Machine-learning estimates, not calculations

ML-HSE06 run on HfO2 [Pca2_1], K_i-Al_Hf pair (remark: shallow levels aren't counted) finished: transition level (0/-2) above Ev = 5.92 eV
surrogate HSE06 run on wurtzite AlN [P6_3mc], W_Al-C_N pair (remark: shallow levels aren't counted) finished: double donor level (+2/+1) above Ev = 2.13 eV